A fitted model's guesses for possibly hypothetical materials (not calculations).

When Ca3GeC3 in No. 148 is calculated with ML-r2SCAN meta-GGA, the ε_elec from r2SCAN is 10.
When Ge2Si2O7 in No. 5 is calculated with ML-r2SCAN meta-GGA, the ε∞ is 2.8.
We ran ML-r2SCAN meta-GGA on ZrSi2O6 in No. 162 and found that its ε_elec from r2SCAN is 4.0.
We ran ML-r2SCAN meta-GGA on Ba2GeSe2S2 in P21/m and found that its ε_elec from r2SCAN is 5.0.
When Sr6Li3Ga3SO12 in No. 14 is calculated with ML-HSE06 hybrid DFT, the ε∞ is 3.3.
We ran ML-HSE06 hybrid DFT on BaFeCr2O8 in I-4m2 and found that its ε∞ is 4.1.
We ran ML-HSE06 hybrid DFT on BaSnGe3O9 in No. 188 and found that its ε∞ is 2.9.
We ran ML-HSE06 hybrid DFT on SiNb(AsO4)2 in C2/m and found that its ε∞ is 3.5.
We ran ML-r2SCAN meta-GGA on Li6Mn2ON2S in No. 1 and found that its ε_elec from r2SCAN is 5.8.
When Na2HgO2 in No. 139 is calculated with ML-r2SCAN meta-GGA, the ε∞ is 3.4.
When Nb2WO8 in No. 1 is calculated with ML-r2SCAN meta-GGA, the ε∞ is 5.0.
We ran ML-r²SCAN and r²SCAN+rVV10 on K3ZnCl5 in No. 140 and found that its ε∞ is 2.5.
When AgCoRhF6 in No. 149 is calculated with ML-HSE06 hybrid DFT, the ε∞ is 2.6.
When Mn3Fe8Mo3O26 in P4mm is calculated with ML-HSE06 hybrid DFT, the ε∞ is 5.7.
When K3NbS4 in Pnma is calculated with ML-HSE06 hybrid DFT, the ε∞ is 3.7.
When Zn3Ge5Re4S6N10 in No. 8 is calculated with ML-r2SCAN meta-GGA, the ε_elec from r2SCAN is 8.
When CaPtV2O8 in No. 84 is calculated with ML-r2SCAN meta-GGA, the ε_elec from r2SCAN is 5.0.
We ran ML-r2SCAN meta-GGA on ScSbF8 in No. 12 and found that its ε∞ is 2.2.
We ran ML-r²SCAN+U and HSE06 on Ba2Sr2Ca2MoWO12 in C2/m and found that its ε∞ is 4.1.
When K2TeO4 in No. 62 is calculated with ML-HSE06 hybrid DFT, the ε∞ is 2.4.
When K2LaNb5O15 in No. 65 is calculated with ML-HSE06 hybrid DFT, the ε∞ is 4.9.
We ran ML-HSE06 hybrid DFT on CaYAgS3 in No. 12 and found that its ε∞ is 5.9.
We ran ML-HSE06 hybrid DFT on MgGe9C6N12 in No. 40 and found that its ε∞ is 4.3.
When PbHo2PdO5 in No. 12 is calculated with ML-r2SCAN meta-GGA, the ε∞ is 6.0.